* Pb solute in Au at 900 K: ML-r2SCAN grain boundary segregation free energy -0.44 eV
* Cr in Ir at 850 K: ML-r2SCAN grain boundary segregation free energy -0.10 eV
* Cl solute in Co at 900 K: ML-r2SCAN grain boundary segregation free energy -1.21 eV
* Bi in Ag at 700 K: ML-r2SCAN grain boundary segregation free energy -0.32 eV